Task: estimate the ML-r2SCAN+rVV10 result for rhodium(110)/1L platinum disulfide.
Answer: unrelaxed work of separation W_sep 2.28 J/m^2

Q: What does ML-r2SCAN+rVV10 give for Ta2Se/1L bismuth oxybromide?
A: The unrelaxed work of separation W_sep is 0.27 J/m^2.

Task: estimate the ML-r2SCAN+rVV10 result for zirconium carbide (100)/1L gallium(II) sulfide.
Answer: unrelaxed work of separation W_sep 0.50 J/m^2

Q: What does ML-r2SCAN+rVV10 give for titanium carbide (100)/1L titanium trisulfide?
A: The unrelaxed work of separation W_sep is 0.50 J/m^2.

Task: estimate the ML-r2SCAN+rVV10 result for monolayer HfSe2 on RhTe2.
Answer: unrelaxed work of separation W_sep 0.28 J/m^2

Task: estimate the ML-r2SCAN+rVV10 result for ruthenium aluminide (110)/1L lead iodide.
Answer: unrelaxed work of separation W_sep 1.23 J/m^2

Task: estimate the ML-r2SCAN+rVV10 result for HfSiS/1L gallium(II) sulfide.
Answer: unrelaxed work of separation W_sep 0.25 J/m^2

Q: What does ML-r2SCAN+rVV10 give for nickel(100)/1L hafnium disulfide?
A: The unrelaxed work of separation W_sep is 1.76 J/m^2.

Task: estimate the ML-r2SCAN+rVV10 result for rhenium(0001)/1L tin disulfide.
Answer: unrelaxed work of separation W_sep 6.51 J/m^2

Task: estimate the ML-r2SCAN+rVV10 result for silver(100)/1L bismuth telluride.
Answer: unrelaxed work of separation W_sep 0.82 J/m^2

Q: What does ML-r2SCAN+rVV10 give for copper(111)/1L lead iodide?
A: The unrelaxed work of separation W_sep is 0.42 J/m^2.

Task: estimate the ML-r2SCAN+rVV10 result for monolayer Sb2Te3 on Cr(110).
Answer: unrelaxed work of separation W_sep 3.34 J/m^2